1. Fe₃Ba₂Ge₃S₈ (space group C2/m, No. 12): ML-r2SCAN+rVV10 bulk modulus K 42.0 GPa
2. SnSr₁₅Te₈S₈ (space group C2, No. 5): ML-DFT-r2SCAN ε_∞ (r2SCAN) 5.34
3. P6₃/mcm pentatitanium trisilicide (101̄0) on a P4₁2₁2 tellurium dioxide (101) substrate: ML-r2SCAN+rVV10 with HSE06 band edges (remark: this method failed a lab check) n-SBH 1.37 eV
4. gadolinium scandium oxide (GdSc₁₅O₂₄) (space group Pm, No. 6): ML-DFT-HSE06 estimated energy band gap 5.33 eV
5. beryllium cadmium zinc selenide (BeCdZn₂Se₄) (space group I4̄2m, No. 121), Tm substituting for Cd, under the most favorable growth conditions for the defect: ML-r2SCAN+rVV10 with HSE06 band edges (remark: further charges may be stable) midgap formation energy 1.10 eV
6. NaSn2F15 (space group Pbcm), (010) surface, from the bulk band edges: ML-r2SCAN+U+rVV10 ionisation energy 10.51 eV
7. MgCu2-type Pt₂Y: ML-DFT-r2SCAN bulk modulus K 175 GPa
8. 2L-TaTe₄I: ML-r2SCAN+rVV10 (remark: this method failed a lab check) interlayer separation energy 0.289 J m⁻²
9. Rh (space group P4₁32, No. 213), S in dilute solid solution: ML-DFT-r2SCAN E_sol relative to the pure solute element 0.65 eV
10. GeV₄Te₈ (space group F4̄3m, No. 216): ML-DFT-r2SCAN bulk modulus K 43.9 GPa
11. glassy Te-Ga-Si (21 at.% Ga and 7 at.% Si, balance Te): ML-r2SCAN+D3 (remark: a learned potential made the glass) formation energy per atom -0.11 eV/atom
12. BiGaO₃/strontium stannate interface, coherently strained to (001)-oriented SrTiO₃: an ML model of a dielectric-dependent hybrid + spin-orbit coupling (remark: this method failed a lab check) E_c(second layer) - E_c(first layer) -0.08 eV